Crystal  Space group  System  Functional  Remark  Result
MgZrTe3  Pnma  interstitial Na  an ML model of the study of a defect (r2SCAN, against HSE06's band edges)  further charges may be stable  E_f(defect) at E_F = (E_V + E_C)/2 for the most favorable chemical potentials 0.60 eV
SrBi2O4  P1  (001) surface  ML-DFT (r2SCAN)  -  E_surf 0.27 J m-2
LiRhO2 (0001) [R-3m]/titanium trisulfide (001) [P21/m] junction  -  -  ML-r2SCAN+rVV10 with HSE06 band edges  -  valence-band offset (film minus the substrate) -0.34 eV
La2Rh4PtSn3  P-4m2, no. 115  neutral Rh vacancy, in the rhodium-rich limit  ML-DFT (r2SCAN)  -  defect formation enthalpy ΔH_f 0.81 eV